Values estimated by a neural network (not first-principles results).

Task: estimate the ML-DFT-r2SCAN result for one bismuth and one tin atom with their lattice sites swapped in SnBi2S4 [C2/m] (charge: 0).
Answer: energy to exchange two nearby atoms -0.1 eV

Task: estimate the ML-DFT-r2SCAN result for NPdP(1 1 2) [Pnma].
Answer: work function 5.1 eV